Approximate values from a learned model for real and hypothetical materials (not simulated directly):

ML-r2SCAN predicts that wurtzite-derived Zn$_{3}$MoN$_{4}$ has a hole polaron binding of 81 meV.
ML-r2SCAN predicts that Ga$_{4}$GeO$_{8}$ [C2/m, No. 12] has a hole polaron binding of 413 meV.
ML-r2SCAN+rVV10 and r2SCAN predicts that Ra$_{5}$CaTe$_{6}$ [C2/m, No. 12] has a hole polaron binding of 41 meV.
ML-r2SCAN predicts that Zn$_{4}$C$_{2}$O$_{9}$ [P$\bar{3}$c1, No. 165] has a hole polaron binding of 292 meV.
ML-r2SCAN predicts that CsRb5H6 [C2/m] has a hole polaron binding of 312 meV.
ML-r2SCAN+rVV10 and r2SCAN gives MgCdSSe [Cc, No. 9] a hole polaron binding of 55 meV.
ML-r2SCAN+rVV10 and r2SCAN predicts that Ba$_{2}$PrAlW$_{14}$Se$_{5}$S$_{44}$ [Imm2, No. 44] has a hole polaron binding of 22.9 meV.
ML-r2SCAN predicts that Bi5P3Se3 [Pmm2] has a hole polaron binding of 10.1 meV.
ML-r2SCAN gives RuIn$_{2}$SbO$_{8}$ [Cmmm, No. 65] a hole polaron binding of 155 meV.
ML-r2SCAN+rVV10 and r2SCAN predicts that ZnIn2Te3Se [P1] has a hole polaron binding of 11.5 meV.
ML-r2SCAN predicts that CaGaAlSe4 [I-4] has a hole polaron binding of 60 meV.
ML-r2SCAN predicts that Ba$_{3}$RhIrO$_{6}$ [R$\bar{3}$c, No. 167] has a hole polaron binding of 142 meV.
ML-r2SCAN predicts that Sr$_{2}$ScCoO$_{5}$ [Cc, No. 9] has a hole polaron binding of 267 meV.
ML-r2SCAN+rVV10 and r2SCAN predicts that NaBaAs [Pmmm] has a hole polaron binding of 25.1 meV.
ML-r2SCAN predicts that Sr$_{2}$InO$_{3}$Cl [P4/nmm, No. 129] has a hole polaron binding of 206 meV.
ML-r2SCAN predicts that Pr2SiO4(GeN2) [P-1] has a hole polaron binding of 247 meV.
ML-r2SCAN gives MnPO [Pbca, No. 61] a hole polaron binding of 52 meV.
ML-r2SCAN predicts that MgHgSi$_{2}$P$_{4}$ [Fdd2, No. 43] has a hole polaron binding of 16.1 meV.
ML-r2SCAN gives CuGaI$_{2}$ [P6$_{3}$/mmc, No. 194] a hole polaron binding of 33 meV.
ML-r2SCAN+rVV10 and r2SCAN gives Rb$_{3}$AlP$_{2}$ [C2/c, No. 15] a hole polaron binding of 78 meV.
ML-r2SCAN predicts that CaSiO$_{4}$ [I4$_{1}$/a, No. 88] has a hole polaron binding of 390 meV.
ML-r2SCAN gives AtSr3SbO6 [R-3c] a hole polaron binding of 208 meV.
ML-r2SCAN gives BeZnSi2P4 [I-4] a hole polaron binding of 10.2 meV.
ML-r2SCAN+rVV10 and r2SCAN gives Rb$_{6}$Al$_{3}$Si$_{3}$P$_{5}$ [P3m1, No. 156] a hole polaron binding of 38 meV.
ML-r2SCAN gives BaZn$_{3}$GeN$_{4}$ [Cm, No. 8] a hole polaron binding of 100 meV.
ML-r2SCAN gives Zr2Ta4P2O19 [P3c1] a hole polaron binding of 493 meV.
ML-r2SCAN predicts that LiSi$_{2}$BN$_{4}$ [I$\bar{4}$, No. 82] has a hole polaron binding of 206 meV.
ML-r2SCAN gives YLiSe$_{2}$ [P$\bar{4}$2$_{1}$m, No. 113] a hole polaron binding of 67 meV.
ML-r2SCAN gives Ag$_{2}$CdGeTe$_{4}$ [Pna2$_{1}$, No. 33] a hole polaron binding of 5.2 meV.
ML-r2SCAN predicts that Bi$_{2}$SeS$_{2}$ [I4$_{1}$md, No. 109] has a hole polaron binding of 28 meV.
ML-r2SCAN+U predicts that Li4VCu2AgO7 [Immm] has a hole polaron binding of 185 meV.
ML-r2SCAN+rVV10 and r2SCAN gives Cs$_{3}$AuSeS$_{3}$ [C2/c, No. 15] a hole polaron binding of 78 meV.